SnCu2GaAl4O10 [P21, no. 4] was studied in ML-r2SCAN meta-GGA (remark: without LO-TO splitting), where its highest-frequency Γ mode without LO–TO splitting equals 829 cm-1. In4Ga8O23As2 [P321, no. 150] was studied in ML-r2SCAN+rVV10, where its predicted energy gap equals 2.16 eV. Cu on the Ta site in Ta2Ca2O7 [Imma, no. 74] (in the growth that favours it most) was studied in ML-r2SCAN with HSE06 band edges (remark: further charges may be stable), where its formation energy for EF in the middle of the band gap equals 0.82 eV. Within ML-r2SCAN+rVV10 with HSE06 band edges, V3Sn(111) [Pm-3n]/MgF2(110) [P42/mnm] (remark: this method failed a lab check) is found to have a barrier height ΦBn of 2.11 eV. Within ML-r2SCAN with HSE06's shift, glassy GeAsS (atomic ratio Ge:As:S = 17:7:76) (remark: a learned potential made the glass; this method failed a lab check) is found to have a predicted Tauc optical gap of 2.44 eV. A vacancy on the As sublattice in Zn2As2Se6 [R-3, no. 148] was studied in ML-r2SCAN+rVV10 with HSE06 band edges (remark: further charges may be stable), where its (0/−) level relative to the valence band maximum equals 1.11 eV. glassy Si16Hf12.3Zr5O66.7 was studied in ML-r2SCAN with HSE06's shift (remark: a learned potential made the glass; this method failed a lab check), where its predicted Tauc optical gap equals 5.73 eV. Within ML-r2SCAN+rVV10, InMnLaSe3 [P21/m, no. 11] is found to have an electron effective mass of 2.13 m₀. Within ML-r2SCAN meta-GGA, VTl on a ZrO2 substrate (remark: a learned potential made the glass) is found to have a rigid work of separation of 0.67 J m⁻². Within ML-r2SCAN+rVV10 with HSE06 band edges, BaTe(100) [Fm-3m] on a SrTiO3(100) [Pm-3m] substrate is found to have a ΔEv (BaTe relative to SrTiO3) of 2.58 eV. Al on the Ti site in TiSiO4 [F-43m, no. 216] (in the growth that favours it most) was studied in ML-r2SCAN with HSE06 band edges (remark: further charges may be stable), where its formation energy for EF in the middle of the band gap equals 0.36 eV. TlNbO2F2 [Amm2] was studied in ML-HSE06+D3, where its predicted energy gap equals 4.01 eV. Within ML-r2SCAN+rVV10 with HSE06 band edges, monolayer arsenene on PdBi2 (remark: this method failed a lab check) is found to have a barrier height ΦBn of 0.50 eV. Within ML-r2SCAN and r2SCAN+rVV10, SnGa2In5RbTe12 [R-3, no. 148] is found to have an ε(0) of 16.0. Within ML-HSE06 + spin-orbit coupling, the junction between Ga0.25Al0.75Sb and Zn0.9375Mg0.0625Se0.1875Te0.8125, strained to InAs0.375P0.625 (001) (remark: this method failed a lab check) is found to have a ΔEc (Zn0.9375Mg0.0625Se0.1875Te0.8125 relative to Al0.75Ga0.25Sb) of 0.03 eV. Within ML-HSE06 hybrid DFT, S on Zn's site in Zn2TeS [P3m1] (remark: further charges may be stable) is found to have a (0/−) level relative to the valence band maximum of 0.68 eV.